At the ML-r2SCAN shifted to the HSE06 gap with spin–orbit coupling level, Rb2(N3)I [P4/mbm] shows a refractive index at long wavelengths of 1.76.
According to ML-r2SCAN shifted to the HSE06 gap, CdN₂O₂Ti₂ [P2₁/c, No. 14] has a refractive index at long wavelengths of 2.66.
At the ML-r2SCAN+U shifted to the HSE06 gap level, Co₃Ni₉O₃₂P₈ [P4₂/mnm, No. 136] shows a refractive index at long wavelengths of 1.77.
According to ML-r2SCAN+rVV10 shifted to the HSE06 gap, GdI₂KLa₂O₄ [P4/mmm, No. 123] has a refractive index at long wavelengths of 1.99.
At the ML-r2SCAN+U shifted to the HSE06 gap level, CrNbO₄ [P4/nbm, No. 125] shows a refractive index at long wavelengths of 2.33.
According to ML-r2SCAN+rVV10 shifted to the HSE06 gap, NaBi3S5 [P-1] has a refractive index at long wavelengths of 3.18.
At the ML-r2SCAN+rVV10 shifted to the HSE06 gap level, C₁₁H₁₉Br₂NO₃RuS₂ [P1̄, No. 2] shows a refractive index at long wavelengths of 1.84.
According to ML-r2SCAN+rVV10 shifted to the HSE06 gap, C₃₈H₃₀Cl₂O₂P₂W [P1̄, No. 2] has a refractive index at long wavelengths of 1.92.
At the ML-r2SCAN+rVV10 shifted to the HSE06 gap level, Cs4InOBr [C2] shows a refractive index at long wavelengths of 2.12.
At the ML-r2SCAN shifted to the HSE06 gap level, CaNbVO6 [P-31c] shows a refractive index at long wavelengths of 2.25.
According to ML-r2SCAN shifted to the HSE06 gap, LaNaOTe [P4/nmm, No. 129] has a refractive index at long wavelengths of 2.32.
According to ML-r2SCAN shifted to the HSE06 gap, CsF₉IPdRb [Cm, No. 8] has a refractive index at long wavelengths of 1.60.
At the ML-r2SCAN shifted to the HSE06 gap level, CeLi₂O₄Rb₂ [Fddd, No. 70] shows a refractive index at long wavelengths of 1.82.
According to ML-r2SCAN shifted to the HSE06 gap with spin–orbit coupling, BaCs₄O₁₂U₃ [Im3̄m, No. 229] has a refractive index at long wavelengths of 2.00.
According to ML-r2SCAN shifted to the HSE06 gap, CaAl2GeN4 [I-42m] has a refractive index at long wavelengths of 2.14.
At the ML-r2SCAN+U shifted to the HSE06 gap level, B₆Ba₂CoO₁₂ [R3̄, No. 148] shows a refractive index at long wavelengths of 1.68.
At the ML-r2SCAN shifted to the HSE06 gap level, BaNi₂O₃ [Immm, No. 71] shows a refractive index at long wavelengths of 2.17.
According to ML-r2SCAN+U+rVV10 shifted to the HSE06 gap, MnBrTe2 [Pbca] has a refractive index at long wavelengths of 3.04.
According to ML-r2SCAN shifted to the HSE06 gap, LiBaCoH6 [F-43m] has a refractive index at long wavelengths of 1.87.
According to ML-r2SCAN shifted to the HSE06 gap, ordered Mg₀.₅Hg₀.₅S [I4̄2d, No. 122] has a refractive index at long wavelengths of 2.32.
At the ML-r2SCAN shifted to the HSE06 gap level, Ga₂MgN₂O₂Sr [P1̄, No. 2] shows a refractive index at long wavelengths of 2.00.
At the ML-r2SCAN shifted to the HSE06 gap with spin–orbit coupling level, Ge₂KSe₆Y [P2₁, No. 4] shows a refractive index at long wavelengths of 2.47.
At the ML-r2SCAN+rVV10 shifted to the HSE06 gap level, Se₂Th [P6̄m2, No. 187] shows a refractive index at long wavelengths of 3.04.
According to ML-r2SCAN+rVV10 shifted to the HSE06 gap, SrBi2S4 [Cmcm] has a refractive index at long wavelengths of 3.19.
At the ML-r2SCAN+rVV10 shifted to the HSE06 gap level, Ca12P2S5N24 [C2/m] shows a refractive index at long wavelengths of 2.09.
At the ML-r2SCAN shifted to the HSE06 gap level, Y3TaS7 [P-1] shows a refractive index at long wavelengths of 2.81.
At the ML-r2SCAN+U+rVV10 shifted to the HSE06 gap level, Cd₃Ni₄O₃₉Ti₉W₄ [R3̄, No. 148] shows a refractive index at long wavelengths of 2.46.
According to ML-r2SCAN shifted to the HSE06 gap, Fe₂O₆Se [P1, No. 1] has a refractive index at long wavelengths of 2.13.
At the ML-r2SCAN+U shifted to the HSE06 gap level, CoLa₂O₁₄Se₂Te₂ [P1̄, No. 2] shows a refractive index at long wavelengths of 1.86.
According to ML-r2SCAN+rVV10 shifted to the HSE06 gap, Ag₂La₂MnSe₉Zr₂ [P1̄, No. 2] has a refractive index at long wavelengths of 3.02.
At the ML-r2SCAN+rVV10 shifted to the HSE06 gap level, BrCl₂Li₂Rb [Cmcm, No. 63] shows a refractive index at long wavelengths of 1.63.
At the ML-r2SCAN+U shifted to the HSE06 gap level, MnO₁₄P₄Sn₃ [P2₁/c, No. 14] shows a refractive index at long wavelengths of 1.81.